Estimated by a model fitted to DFT

| Formula | Symmetry | Case | Functional | Remark | Result |
|---|---|---|---|---|---|
| 2H-WS2 | - | Ta_W-Zr_W pair | surrogate HSE06 | shallow levels aren't counted | transition level above valence band (-1/-2) 0.67 eV |
| monoclinic ZrO2 | P21/c | Ga on Zr's site next to Re on Zr's site | surrogate HSE06 | - | neutral binding energy 3.27 eV |
| monoclinic Ga2O3 | - | S substituting for O next to Si on the O sublattice | ML-HSE06 | shallow levels aren't counted | +6/+4 thermodynamic level (from VBM) 1.03 eV |
| Hf0.5Zr0.5O2 in hafnia's polar orthorhombic form, with Hf and Zr in alternate (001) planes | - | complex of Ca in place of one Zr atom and a Cr atom at an interstitial site | ML-estimated HSE06 | shallow levels aren't counted | -1/-2 level relative to the VBM 4.15 eV |
| wurtzite GaN | P63mc | substitutional La on the Ga sublattice beside substitutional F on the N sublattice | ML-estimated HSE06 | - | complex binding energy, F_N(+2) + La_Ga(0) → F_N–La_Ga(+2) 0.74 eV |
| sapphire (Al2O3) | - | S atom occupying an O site next to an Y atom occupying an Al site | surrogate HSE06 | - | charge-neutral pair binding energy 0.15 eV |
| hexagonal La2O3 | P-3m1 | nearest-neighbour configuration of the Te_O substitutional defect and Re occupying one La site | surrogate HSE06 | - | fixed-charge binding energy for Re_La(+2) + Te_O(+2) → Re_La–Te_O(+4) 1.05 eV |
| α-quartz SiO2 | - | Al-on-Si substitution adjacent to Be substituting for Si | estimated HSE06 | - | binding energy (positive if they attract) (Al_Si(-1) + Be_Si(-1) → Al_Si–Be_Si(-2)) -0.33 eV |
| germanium | - | Y(i), q = +1 | estimated r2SCAN | - | diffusion barrier 1.42 eV |
| rock-salt MgO | - | 1NN complex of the Ge-on-Mg substitution with one Sn atom in place of a host Mg atom | surrogate HSE06 | shallow levels aren't counted | 0/-2 thermodynamic level (from VBM) 5.93 eV |
| c-boron nitride | - | complex of interstitial vanadium and substitutional Ta on the B site | ML-HSE06 | - | E_b (Ta(B) (q = +2) + vanadium(i) (q = +1) -> (Ta(B)–vanadium(i)) (q = +3), positive means attraction) -0.31 eV |
| diamond | - | single P atom replacing C as a nearest neighbour of Ag on the C sublattice | surrogate HSE06 | - | Fermi-level-dependent binding energy at the valence band's top -0.22 eV |
| 4H-SiC | - | As on Si's site next to Be on C's site | estimated HSE06 | - | binding energy when E_F lies at the valence band's top 0.79 eV |
| diamond cubic Si | - | Sb at a site normally held by Si adjacent to Mn on the Si sublattice | ML-predicted HSE06 | shallow levels aren't counted | thermodynamic +2/+1 level above the valence band 0.08 eV |
| monoclinic HfO2 | - | nearest-neighbour pair of interstitial N and La at a site normally held by Hf | estimated HSE06 | - | neutral complex dissociation energy 2.55 eV |
| zinc-blende BAs | - | Ta substituting B and migrating via a B vacancy in the +2 charge state | ML-r2SCAN | - | migration barrier 3.85 eV |